Approximate values: calculated results with some random noise added.

The short answer is that the approximate r2SCAN+rVV10 with HSE06 band edges CBM of WSeS relative to PtTeS for a WSeS/PtTeS van der Waals heterostructure is about 1.1 eV.
Method: approximate r2SCAN+rVV10 with HSE06 band edges; property: CBM of WSeS relative to HfS2; structure: a WSeS/HfS2 van der Waals heterostructure; value: 0.43 eV.
Within the approximate r2SCAN+rVV10 with HSE06 band edges approximation, the CBM of ZrSe3 relative to HfS2 for a ZrSe3/HfS2 van der Waals heterostructure takes the value 0.37 eV.
This section concerns a BiI3/In2Se3-oct van der Waals heterostructure, whose CBM of BiI3 relative to In2Se3-oct in approximate r2SCAN+rVV10 with HSE06 band edges is 0.70 eV.
Method: approximate r2SCAN+rVV10 with HSE06 band edges; property: CBM of PtSSe relative to PtTe2; structure: a PtSSe/PtTe2 van der Waals heterostructure; value: about -0.33 eV.
The approximate r2SCAN+rVV10 with HSE06 band edges number for the CBM of PbO relative to LaOCl of a PbO/LaOCl van der Waals heterostructure is -0.17 eV.
System: a GeBi2Te4/Sb2Te2Se van der Waals heterostructure; functional: approximate r2SCAN+rVV10 with HSE06 band edges; CBM of GeBi2Te4 relative to Sb2Te2Se: about -1.0 eV.
When a PbI2/WSeTe van der Waals heterostructure is treated with approximate r2SCAN+rVV10 with HSE06 band edges, the CBM of PbI2 relative to WSeTe is about -0.7 eV.
Result for a PtS2/MoSi2N4 van der Waals heterostructure, approximate r2SCAN+rVV10 with HSE06 band edges level, CBM of PtS2 relative to MoSi2N4: -0.36 eV.
The value we adopt for the approximate r2SCAN+rVV10 with HSE06 band edges CBM of WTeSe relative to Mo0.5W0.5Se2 of a WTeSe/Mo0.5W0.5Se2 van der Waals heterostructure is -0.1 eV.
System: a PtSeS/MoTeS van der Waals heterostructure; functional: approximate r2SCAN+rVV10 with HSE06 band edges; CBM of PtSeS relative to MoTeS: 0.20 eV.
